Machine-learning estimates, not calculations

lanthanum(111) on a MoSi-terminated trimolybdenum silicide (001) (A15 structure) substrate by ML-predicted r2SCAN+rVV10 (remark: this method has passed no lab check, and failed one on pairs that react) -> W_sep 3.05 J/m2